C10H4O4Ba [No. 2] / ML-r2SCAN+rVV10 / mean electron mass 5.6 electron masses
ordered V2In0.5Al0.5(101) slab [No. 123] / ML-r2SCAN / work function 3.95 eV
CuO3P [No. 28], migration of the Cu interstitial, ion charge: 2, path: the easiest / ML-r2SCAN on a learned potential's paths / migration barrier 0.29 eV
Sn6Se60S34 glass (at.%) / ML-r2SCAN+rVV10 (remark: a learned potential made the glass) / density 3.61 g/cm³
Hg2Li4Pb3S6 [No. 7] / ML-r2SCAN / static permittivity 33.1
BaNaO2 [C2] / ML-r2SCAN+U+rVV10 / energy of formation -2.00 eV per atom
SnB4O7 [Pmn21], Ir on Sn's site / ML-DD-RSH-CAM (remark: further charges may be stable) / transition level above valence band (0/-1) 4.15 eV
PtSe4Y2(301) slab [No. 19], from the bulk band edges / ML-r2SCAN+rVV10 / ionization potential 5.50 eV